1. Bi(01-12)/monolayer HfS2 junction: ML-r²SCAN+rVV10 with HSE06 band edges (remark: this method failed a lab check) electron barrier 0.26 eV
2. Fm-3m HfO2(110) on P42/ncm AuBr(001): ML-r²SCAN+rVV10 with HSE06 band edges valence offset (film less substrate) -0.73 eV
3. Tb2TlAgTe4Se [P21], (100) surface: ML-r²SCAN+rVV10 (remark: 4f levels left out) ionization energy 5.08 eV
4. melt-quenched amorphous ZrO2–TeO2–SiO2 (47 mol% ZrO2, 36 mol% TeO2, 17 mol% SiO2): ML-r²SCAN with HSE06's shift (remark: a learned potential made the glass; this method failed a lab check) estimated Tauc gap 4.13 eV
5. hexagonal Hf2N2S [P63/mmc], C replacing N (C(N)): ML-r²SCAN with HSE06 band edges (remark: further charges may be stable) transition level above valence band (0/-1) 0.41 eV
6. tetragonal WAc4Se3 [I4/mmm]: ML-r2SCAN bulk modulus 62 GPa
7. Te4Se [P3121]: ML-r²SCAN+rVV10 estimated band gap 0.48 eV
8. orthorhombic Au2Te3O10(100) [Cmc21]: ML-r²SCAN+rVV10 ionization energy 7.40 eV
9. hexagonal cadmium monosulfide [P63mc], Cd self-interstitial (Cd(i)): ML-r²SCAN with HSE06 band edges (remark: further charges may be stable) transition level above valence band (+1/0) 2.04 eV
10. CaIn2O4 [Cmcm]: ML-r2SCAN hole mass 2.82 m_e
11. hexagonal scandium [P63/mmc], dilute Ti impurity: ML-r2SCAN heat of solution from its element 0.48 eV
12. tetragonal Mg3BaAg4Th2 [P-4m2]: ML-r2SCAN formation energy -0.10 eV per atom
13. Si/Si0.09375Ge0.84375Sn0.0625 heterojunction on Si0.875Ge0.125(001): ML-HSE06+SOC (remark: this method failed a lab check) hole barrier from the first layer into the second -1.04 eV
14. melt-quenched amorphous Ge34Te32S34 (at.%): ML-r²SCAN+rVV10 (remark: a learned potential made the glass) Young's modulus 21.0 GPa
15. V3Pd on a 4H-SiC(0001) substrate: ML-r²SCAN with HSE06 band edges (remark: this method failed a lab check) electron barrier 0.97 eV
16. triclinic Ti19O30 [P1], neutral O vacancy defect (v(O)), under oxygen-rich conditions: ML-r²SCAN+U formation energy 5.81 eV